Crystal & Space group & Case & Functional & Remark & Result \\
\hline
Y₂AgZn₃ & Fmmm & - & ML-r2SCAN & - & imaginary part of the interband dielectric function at 0.75 eV 43.6 \\
SrCd(SeO₄)₂ & R3̄ & - & ML-r2SCAN & - & refractive index 1.77 \\
Mg6PdZn2 & P-3m1 & - & ML-r2SCAN & - & light transmittance τv of a 10 nm layer 19.3 % \\
Au2TiGa & P4mm & - & ML-r2SCAN & - & atomization energy per atom 3.91 eV/atom \\
BaTa₂O₆ & Pbam & - & ML-r2SCAN shifted to the HSE06 gap & - & c-axis refractive index at 589 nm 2.17 \\
ZrMoN₂ & P6̄m2 & - & ML-r2SCAN & - & ρ_calc 8.09 g/cc \\
CaMnZnP₂ & P3m1 & 300 K & ML-r2SCAN+rVV10 & - & coherence contribution to lattice thermal conductivity in percent 1.8 \\
glassy (HfO₂)₀.₇₅(La₂O₃)₀.₀₈₇(ZrO₂)₀.₀₈₇(SiO₂)₀.₀₇₆ & - & - & ML-r2SCAN+rVV10 & a learned potential made the glass & bond length (mean) 2.161 angstrom \\